crystal	symmetry	theory	unscreened plasma energy of free electrons [eV]
BaIr₆Au₂	P4/mmm	ML-DFT (r2SCAN)	4.21
Sm₃ZrAs₄	Cmmm	ML-r2SCAN+rVV10	3.83
FGa₃Tl	P2₁/m	ML-DFT (r2SCAN)	4.42
Si₆AgSe₅	I4̄2m	ML-r2SCAN+rVV10	2.14
Ni₂Be	Pnma	ML-DFT (r2SCAN)	4.17
Hf₂IrCo₃	R3̄m	ML-DFT (r2SCAN)	3.03
Os₈Ge₂B	C2/m	ML-DFT (r2SCAN)	3.35
Mg2Rh5CoB2	P4/mbm	ML-DFT (r2SCAN)	4.04
ScNi2W	Fm-3m	ML-DFT (r2SCAN)	4.53
Sc₂FeGa₃	P1̄	ML-DFT (r2SCAN)	2.24
Al4Sc2In	R-3m	ML-DFT (r2SCAN)	4.17
Mg₂Zn₅Ga₄	Immm	ML-DFT (r2SCAN)	6.29